ML-RPBE predicts that the (14-50) surface plane of rhombohedral Y3Rh4 intermetallic (R-3) has an adsorption energy of H by RPBE of -0.70 eV.
an ML model of the study of adsorption in HSE06+D4 (starting from r²SCAN's structures) gives the (021) surface plane of orthorhombic magnesium zinc oxide Mg4Zn3O7 (Cmmm) an adsorption energy of H2O by HSE06+D4 of -0.74 eV.
ML-RPBE gives the (110) surface plane of tetragonal cesium americium oxide Cs2AmO4 (I4/mmm) an adsorption energy of N by RPBE of 2.10 eV.
an ML model of the study of adsorption in HSE06 (starting from r²SCAN's structures) gives the (110) surface of TaLi15Ir4 (P4/mmm) an adsorption energy of CO by HSE06 of -2.05 eV.
ML-r2SCAN gives the (100) surface plane of monoclinic zirconium iron germanide Zr2FeGe2 (C2/m) an adsorption energy of H2O by r2SCAN of -1.07 eV.
ML-r2SCAN predicts that the (100) surface plane of monoclinic lithium titanium nitride LiTi2N3 (C2/m) has an adsorption energy of CH3 by r2SCAN of 0.63 eV.
ML-r2SCAN predicts that the (111) surface plane of pyrochlore Mo2Y2O7 has an adsorption energy of NH3 by r2SCAN of -1.24 eV.
ML-RPBE gives the (11-20) surface plane of rhombohedral mercury manganese telluride HgMnTe2 (R3m) an adsorption energy of OH by RPBE of 0.63 eV.
ML-RPBE gives the (103) surface plane of tetragonal calcium lead selenide CaPb4Se5 (I4/m) an adsorption energy of N by RPBE of 2.36 eV.
an ML model of the study of adsorption in HSE06+D4 (starting from r²SCAN+rVV10's structures) gives the (010) surface plane of monoclinic Cu6Ga intermetallic (P21/m) an adsorption energy of C by HSE06+D4 of 3.60 eV.
ML-RPBE predicts that the (0001) surface plane of hexagonal Nb2InGeTe2 (P63/mmc) has an adsorption energy of OH by RPBE of 0.63 eV.
ML-RPBE predicts that the (0001) surface plane of trigonal ThAu4Ag intermetallic (P312) has an adsorption energy of H by RPBE of 0.24 eV.